Approximate values from a learned model for possibly hypothetical materials (not simulated directly).

* amorphous Hf78Al22 oxynitride with 47% N: ML-r²SCAN+rVV10 (remark: a learned potential made the glass) formation energy per atom -2.7 eV/atom